Approximate values from a learned model for real and hypothetical materials (not calculations):

Rb2BaPa2O7 (space group I4/mmm), (213) surface | ML-DFT (r2SCAN) | specific surface energy: 0.80 J m⁻²
Y2C3(100) (I-43d) deposited on SrO2(001) (I4/mmm) | ML-r²SCAN+rVV10 with HSE06 band edges (remark: this method failed a lab check) | ΦBn: 2.16 eV